# Surrogate-model predictions for possibly hypothetical materials

SnZnAg₂OS₃ [No. 8] was studied in ML-r2SCAN+rVV10, where its modulus of rigidity equals 16.7 GPa.